Estimates, from a fitted model

# ML-estimated volume per atom [Å^3]; ML-estimated formation enthalpy [eV atom⁻¹]; ML-estimated bulk modulus B [GPa]
Os₃Ce₅, 24.4 -0.30 71
Ag₂ZnSe₄C₄N₄, 21.6 0.23 14.0
Mn0.6Cu0.4O, 10.99 -1.56 112
GdCuH3SO7, 10.47 -1.80 57
Cu2IrO4, 10.95 -0.79 176
Sn₂Ag₃Ge₃As₆ [I4̄3m], 22.4 -0.07 62
CdMgSi₂P₄, 20.8 -0.42 86
CuCSI₀.₀₀₅Br₀.₀₀₅N [R3m], 17.13 0.16 40.6